Estimates, from a fitted model

For each compound: ML-estimated effective mass [m₀]; ML-estimated bulk modulus [GPa]
Sr0.06Cd1.09In1.7Sn0.15O4 0.223 157
SnIn10Li2S17 0.293 60
P4/nnc SbGa2O4 0.94 62
Sr0.05Cd1.4In1.1Sn0.45O4 0.206 160
BiZn3AlO6 0.54 111
ScLiSe2 (#166) 0.71 47.6
AuRb3Cl6 1.58 14.4
tristrontium dinitride 0.258 61
Ga3Rb3Cs9AsP6 0.411 17.6
NiK6S4 3.73 23.0
Ca2MgSb2 0.347 38.1
BInNi2O5 0.53 171
GaAs0.13Sb0.87 0.0337 59